Estimated by a model fitted to DFT

ML-estimated r²SCAN+rVV10 run on Fd-3m C(100) on R-3m Sb2Te3(0001) finished: ideal work of separation (W_sep) = 0.59 J/m2
ML-estimated r²SCAN+rVV10 run on Ag(111) on top of La-ended La2SiO5(010) (remark: this method failed a lab check: a work of adhesion's change between two substrates) finished: separation work = 0.88 J/m2
ML-estimated r²SCAN+rVV10 run on film of MoP(10-11) on RbTmS2(10-14) (remark: this method failed a lab check: work of separation) finished: ideal work of separation (W_sep) = 1.24 J/m2
ML-estimated r²SCAN+rVV10 run on Ir(111) on top of SrMoO4(112) (remark: this method failed a lab check: a work of adhesion's change between two substrates) finished: separation work = 0.82 J/m2